Estimated by a model fitted to DFT

Crystal  Space group  Case  Theory  Result
cubic diamond (carbon)  -  W_C-V_C complex  ML-predicted hybrid DFT (HSE06)  binding energy (positive if they attract) (between neutral defects) 11.06 eV
h-boron nitride  -  Li_B-N_B complex  ML-estimated hybrid DFT (HSE06)  binding energy (positive if they attract) (Li_B(0) + N_B(+1) → Li_B–N_B(+1)) 2.47 eV
monoclinic zirconium dioxide  P2₁/c  V_O-V_O complex  estimated hybrid DFT (HSE06)  binding energy (positive if they attract) (v_O(+1) + v_O(+2) → v_O–v_O(+3)) -0.24 eV
ordered Hf₀.₅Zr₀.₅O₂  Pc  Be_Hf-Cd_Hf complex, ordered alloy  ML-estimated hybrid DFT (HSE06)  binding energy (positive if they attract) (Be_Hf(0) + Cd_Hf(0) → Be_Hf–Cd_Hf(0)) 1.58 eV
hafnon (hafnium orthosilicate)  -  C_Hf-V_O complex  ML-predicted hybrid DFT (HSE06)  binding energy (positive if they attract) (between neutral defects) 1.42 eV
zinc-blende gallium(III) arsenide  -  Zn_Ga-Oᵢ complex  ML-hybrid DFT (HSE06)  binding energy (positive if they attract) (Zn_Ga(-1) + O_i(0) → Zn_Ga–O_i(-1)) 0.03 eV
4H-silicon carbide  P6₃mc  gold replacing carbon complexed with vanadium replacing silicon  ML-estimated hybrid DFT (HSE06)  binding energy (positive if they attract) (Fermi level at the valence band's top) 0.68 eV
β-gallium(III) oxide  -  Be_Ga-Oᵢ complex  ML-predicted hybrid DFT (HSE06)  binding energy (positive if they attract) (Be_Ga(-1) + O_i(0) → Be_Ga–O_i(-1)) 0.56 eV